Properties predicted by machine learning

Task: estimate the ML-r2SCAN result for Au3Ti on amorphous SiO2 (remark: a learned potential made the glass; this method failed a lab check).
Answer: effective work function of the metal on the dielectric 4.33 eV

Task: estimate the ML-r2SCAN result for SiO₂ with a crystalline Lu₃Ti overlayer (remark: a learned potential made the glass; this method failed a lab check).
Answer: effective work function of the metal on the dielectric 3.25 eV